Estimated by a model fitted to DFT

orthorhombic IrSi(011)/rock-salt LiF(100) by ML-predicted r2SCAN+rVV10 (remark: this method failed a lab check: work of separation) -> work of separation 0.55 J m⁻²
Pnma CoB(110) on I4/mcm CuAl2(101) by ML-predicted r2SCAN+rVV10 -> work of separation 3.75 J m⁻²
R-3m PtTe(0001) on P63mc BeO(10-10) by ML-predicted r2SCAN+rVV10 (remark: this method failed a lab check: work of separation) -> work of separation 0.32 J m⁻²
Cmcm TiSi2(010) on Fd-3m ZnAl2S4(100) by ML-predicted r2SCAN+rVV10 (remark: this method failed a lab check: work of separation) -> work of separation 1.39 J m⁻²
Ti(0001)/MoB(112) by ML-predicted r2SCAN+rVV10 (remark: this method has passed no lab check, and failed one on pairs that react) -> work of separation 5.15 J m⁻²
L21 Co2FeAl(110)/monoclinic TaSe3(001) by ML-predicted r2SCAN+rVV10 -> work of separation 1.76 J m⁻²
Pnnm CuSe2(010) on Pnma Ni2Si(001) by ML-predicted r2SCAN+rVV10 -> work of separation 2.11 J m⁻²
Au(001)/WO2(111) by ML-predicted r2SCAN+rVV10 (remark: this method has passed no lab check, and failed one on pairs that react) -> work of separation 1.58 J m⁻²
cubic PbTe(111)/cubic ZnSe(111)B by ML-predicted r2SCAN+rVV10 -> work of separation 0.66 J m⁻²
hexagonal HfB2(10-11)/cubic ScPt(110) by ML-predicted r2SCAN+rVV10 -> work of separation 2.93 J m⁻²
ilmenite-type CaSnO3(01-12)/tetragonal CuInS2(101) by ML-predicted r2SCAN+rVV10 -> work of separation 0.87 J m⁻²
cubic ZrB12(110)/L21 Co2MnSn(110) by ML-predicted r2SCAN+rVV10 -> work of separation 3.73 J m⁻²